Machine-learning estimates, not calculations

compound  space group  case  method  binding energy (positive if they attract) (C_O(+2) + P_O(+1) → C_O–P_O(+3)) [eV]
wurtzite ZnO  P63mc  C on O's site next to P on O's site  estimated HSE06 hybrid DFT  2.3